1L-PbI2/Ti3C2Cl2
functional: ML-r²SCAN+rVV10
energy per unit area to separate the interface into unrelaxed slabs: 0.19 J m-2

monolayer MoSSe (S side down) on As(01-12)
functional: ML-r²SCAN+rVV10
energy per unit area to separate the interface into unrelaxed slabs: 0.39 J m-2

monolayer SnS on NbSe2
functional: ML-r²SCAN+rVV10
energy per unit area to separate the interface into unrelaxed slabs: 0.40 J m-2

monolayer InSe on TaN(110)
functional: ML-r²SCAN+rVV10
energy per unit area to separate the interface into unrelaxed slabs: 4.00 J m-2

1L-h-BN/ZrSiSe
functional: ML-r²SCAN+rVV10
energy per unit area to separate the interface into unrelaxed slabs: 0.27 J m-2

1L-InSe/Ir(111)
functional: ML-r²SCAN+rVV10
energy per unit area to separate the interface into unrelaxed slabs: 0.91 J m-2

1L-GaSe/Pd(100)
functional: ML-r²SCAN+rVV10
energy per unit area to separate the interface into unrelaxed slabs: 1.25 J m-2

1L-BiOCl/Al(110)
functional: ML-r²SCAN+rVV10
energy per unit area to separate the interface into unrelaxed slabs: 0.34 J m-2